# Neural-network predictions for real and hypothetical materials (not first-principles results)

With ML-r²SCAN+U on a learned potential's paths, we obtain for vacancy-mediated Ca self-diffusion in calcium manganese oxide CaMn4O8 [R-3m] (ion charge: 2, path: the easiest) a migration energy ΔEm of 1.12 eV. Calculations on a film of NiSi on α-Ga2O3(0001) with ML-r2SCAN meta-GGA yield an interfacial energy σ of -0.43 J/m². Calculations on a Co(0001)/MoB(112) (α-MoB structure) stack with ML-r²SCAN+rVV10 (remark: this method failed a lab check) yield a work of interfacial separation per unit area of 4.38 J/m². Calculations on the (201) face of magnesium nickel ruthenium sulfide Mg4NiRuS2 [P-4m2] with an ML model of the study of adsorption in HSE06 (starting from r²SCAN's structures) yield a S adsorption energy (HSE06) of -2.01 eV. Calculations on a neutral Vac_O center in molybdenum scandium oxide MoSc3O6 [R3] (O-rich regime) with ML-r2SCAN meta-GGA yield a defect formation enthalpy ΔHf of 6.35 eV. With ML-r²SCAN+U, we obtain for the strontium manganese tin oxide Sr2MnSn2O8 [C2/m] an effective mass of holes of 4.8 m_e. With ML-r²SCAN with HSE06 band edges, we obtain for a Sc_Si center in silicon carbide [P3m1] (at the defect's most favorable μ limit) (remark: further charges may be stable) a ΔHf (EF = E_VBM + Eg/2) of 2.77 eV. With ML-r²SCAN+rVV10, we obtain for the sodium lithium bismuth bromide Na2LiBiBr6 [R3] a me* of 1.64 m_e. With ML-r2SCAN meta-GGA, we obtain for amorphous SiO2/HfO2 with an oxide layer of 75% Rb and 25% V (remark: a learned potential made the glass; this method failed a lab check; the HfO2 is largely crystalline) a Vth change of -1.610 V. With ML-r2SCAN meta-GGA, we obtain for the zirconium ruthenium oxide ZrRu2O5 [Pmn21] an elastic shear modulus of 89 GPa. Calculations on a Cl_O center in yttrium arsenate [I41/amd] with ML-r²SCAN with HSE06 band edges (remark: further charges may be stable) yield a trap level Et − Ev (+/0) of 3.63 eV. With ML-HSE06 hybrid DFT, we obtain for Cs2HgSe2 [Pbam] a predicted Eg of 2.84 eV. With ML-r²SCAN+rVV10, we obtain for the NaBr(110) [Fm-3m]/GaAs(110) [F-43m] interface (remark: this method failed a lab check) an interface separation energy of 0.50 J/m². With an ML model of a dielectric-dependent hybrid+SOC, we obtain for the junction between SrxPb1−xSnO3 (x = 0.5) and PbSnO3 on PbZrO3(001) (remark: this method failed a lab check) a conduction band offset Ec(PbSnO3) − Ec(Sr0.5Pb0.5SnO3) of -0.05 eV. Calculations on SnSe2 monolayer contacted by NbSe2 with ML-r²SCAN+rVV10 with HSE06 band edges (remark: this method failed a lab check) yield a φBn of 0.61 eV. With ML-HSE06 hybrid DFT, we obtain for the strontium manganese sulfide SrMn2S3 [Imm2] a predicted Eg of 2.99 eV. With ML-r²SCAN+rVV10, we obtain for amorphous 81.1Ta2O5–7.5Ga2O3–11.3SiO2 (mol%) (remark: a learned potential made the glass) a tensile modulus of 88 GPa. Calculations on Al in dilute solid solution in bismuth [R-3m] with ML-r²SCAN+rVV10 yield an impurity solution energy relative to its pure element of 0.83 eV. With ML-r²SCAN+rVV10, we obtain for the hafnium osmium carbide Hf2OsC2 [Pnma] a B0 of 249 GPa. Calculations on Zn0.625Cd0.375Se0.875Te0.125/In0.6875Al0.3125P on GaAs(001) with ML-HSE06+SOC (remark: this method failed a lab check) yield a conduction band offset Ec(In0.6875Al0.3125P) − Ec(Zn0.625Cd0.375Se0.875Te0.125) of 0.50 eV. Calculations on MgSc6Sn2SbN3 [Pmm2] with ML-r2SCAN meta-GGA yield a bulk resistivity at room temperature of 28.8 uOhm cm. With ML-r2SCAN meta-GGA, we obtain for the (10-1) Y7Al4In2Ga2Ru4 surface [Pm] a WF of 3.35 eV. With ML-r2SCAN meta-GGA, we obtain for Nb6MoRh intermetallic [I4/mmm] a B0 of 204 GPa. Calculations on the (101) face of niobium tantalum telluride NbTaTe [P4/nmm] with an ML model of the study of adsorption in HSE06+D4 (starting from r²SCAN's structures) yield an OH adsorption energy (HSE06+D4) of -1.61 eV.